Estimates, from a fitted model

Columns: ML-estimated forbidden gap [electron volts]; ML-estimated atomic volume Ω [Å³]; ML-estimated thermal conductivity [W/(m K)]
trigonal SnAu2O3F2 [P31m, trigonal] = 1.74, 14.1, 3.52
Sr3Nb2ZnO9 = 3.83, 12.9, 2.09
Pb0.94Fe0.06S = 0.72, 26, 1.06
BaGa2GeTe6 = 0.92, 33, 0.64
Y6TmFeO12 = 3.06, 13.7, 3.60
Ba2Li3C6O6N6F = 5.32, 11.6, 1.98
Rb3As2Ga = 1.10, 36, 0.96
Na4Sm2B2P4Se19 = 2.15, 25, 0.76
O18P6Rb3Sc = 6.83, 15.2, 1.68
BrRu3(GdO3)4 = 1.04, 13.1, 2.56
Ca0.9Be0.1Te = 3.31, 31, 2.72
tetragonal Ag2HgGeS4 [I-42m, tetragonal] = 1.72, 23, 0.57
FeSe0.01S0.99 = 0.84, 15.4, 5.4
Ca3C2N4 = 4.29, 15.1, 8.1
MgCr2Sn0.75Ge0.25Se6 = 0.83, 23, 1.47
Pb0.4Ca0.3Sr0.3Mo0.9W0.1O4 = 3.49, 14.2, 1.74
Ga4Rb3Se19Sm3Sn4 = 1.92, 29, 0.59
Ca4CeP12 = 1.02, 21, 2.09
KYO2 = 6.05, 15.9, 6.6
LuFe0.42Mn0.58O3 = 1.20, 11.5, 3.27
Cs0.95Cu0.05Cl = 5.91, 38, 0.57
Li2CdHfS4 = 2.92, 21, 2.36
CsZnAsS4 = 2.75, 28, 1.16
Cs0.92Tl0.08Cl = 6.38, 38, 0.497